Machine-learning estimates, not calculations

ML-predicted HSE06 gives the Lu_Al-Mg_Al pair in alpha-Al2O3 an energy gain upon Lu_Al(0) + Mg_Al(0) → Lu_Al–Mg_Al(0) of 0.38 eV.